# ML estimates for known or invented materials

a-AlZrZnOxNy (Al:Zr:Zn = 42:33:25, O:N = 84:16); ML-r²SCAN (remark: a learned potential made the glass); εs 15.5
a-Hf0.48P0.34Ba0.18O1.99; ML-r²SCAN (remark: a learned potential made the glass); εs 11.0
amorphous Pt51La43Ba6 oxide; ML-r²SCAN (remark: a learned potential made the glass); εs 17.5
a-Al0.68Y0.16La0.16O1.5; ML-r²SCAN (remark: a learned potential made the glass); εs 12.9
a-Si0.57La0.22Hf0.21O1.89; ML-r²SCAN (remark: a learned potential made the glass); εs 10.2
a-Te0.7Al0.3O1.85; ML-r²SCAN (remark: a learned potential made the glass); εs 14.9
a-Hf0.77Sr0.13Si0.1O1.87; ML-r²SCAN (remark: a learned potential made the glass); εs 16.1
a-SiAlSrBaOxNy (Si:Al:Sr:Ba = 53:18:17:12, O:N = 70:30); ML-r²SCAN (remark: a learned potential made the glass); εs 9.4
amorphous Ge39Pt37La24 oxide; ML-r²SCAN (remark: a learned potential made the glass); εs 13.6
a-Si0.33W0.24Zn0.23Sn0.2O2.01; ML-r²SCAN (remark: a learned potential made the glass); εs 8.7
amorphous Ge34Te54Se12; ML-r²SCAN (remark: a learned potential made the glass); εs 23.2
a-Ge27Sb31Se7Te35; ML-r²SCAN (remark: a learned potential made the glass); εs 37.8
a-Al0.46Sr0.37Ti0.13Ba0.04O1.36; ML-r²SCAN (remark: a learned potential made the glass); εs 11.1
a-Zn0.73Ge0.18In0.09O1.225; ML-r²SCAN (remark: a learned potential made the glass); εs 12.1
amorphous P70Zr30 oxide; ML-r²SCAN (remark: a learned potential made the glass); εs 7.7
a-Ga48P8Se32Sr12; ML-r²SCAN (remark: a learned potential made the glass); εs 16.3